SnY2F2 (Cm) by ML-r2SCAN+rVV10 => estimated Eg 0.06 eV
Sn3ZnTi2 (Amm2) by ML-DFT (r2SCAN) => estimated Eg 0.00 eV
ZnAlMnZr4C2N3 (P4/nmm) by ML-DFT (r2SCAN) => estimated Eg 0.00 eV
CdBaF4 (I41/amd) by ML-r2SCAN+rVV10 => estimated Eg 4.87 eV